Estimated by a model fitted to DFT

estimated r2SCAN+rVV10 gives Be(0001) in contact with MoB2(01−12) (remark: this method has passed no lab check, and failed one on pairs that react) a work of separation of 3.3 J m⁻².
estimated r2SCAN+rVV10 predicts that Li(110) with an YH2(111) overlayer has a work of separation of 0.9 J m⁻².
estimated r2SCAN+rVV10 predicts that Sc2Se3(001) with an AlSb(110) overlayer has a work of separation of 0.52 J m⁻².
estimated r2SCAN+rVV10 predicts that BaO(100) with a CuInTe2(001) overlayer has a work of separation of 0.45 J m⁻².
estimated r2SCAN+rVV10 gives CoAl(110) in contact with NaTaO3(001) (remark: this method failed a lab check: a work of adhesion's change between two substrates) a work of separation of 1.03 J m⁻².
estimated r2SCAN+rVV10 predicts that BaGeO3(001) with a MgB2(10-11) overlayer (remark: this method failed a lab check: work of separation) has a work of separation of 0.98 J m⁻².
estimated r2SCAN+rVV10 predicts that Fm-3m ZrC(100) on P42/mnm MoO2(001) has a work of separation of 2.68 J m⁻².
estimated r2SCAN+rVV10 gives AlAs(110) with a BaNb7O9(001) overlayer (remark: this method failed a lab check: work of separation) a work of separation of 0.75 J m⁻².